compound	symmetry	functional	remark	result
Sr₆ZnAgPd₄	No. 187	ML-DFT-r2SCAN	-	predicted band gap 0.00 eV
a-ZrO₂ with a CaCd metal gate, with 7 O/nm² at the interface	-	ML-DFT-r2SCAN	a learned potential made the glass	work of adhesion W_ad for rigid separation 3.40 J/m^2